Estimated by a model fitted to DFT

Na (100)/YPd₃ (110)
functional: estimated r2SCAN+rVV10
work of separation: 1.76 J/m²

PtAl (110)/HfN (100)
functional: estimated r2SCAN+rVV10
work of separation: 2.6 J/m²

P63/mmc Zn(0001) on R-3m HgIn(11-20)
functional: estimated r2SCAN+rVV10
work of separation: 1.02 J/m²

Fe₃C (110)/Mo₃B₂ (100)
functional: estimated r2SCAN+rVV10
work of separation: 4.51 J/m²